SnWP2O8 in C2/m, #12, calculated at 300 K by ML-r2SCAN+U -> median free path (heat carriers) 2.67 nm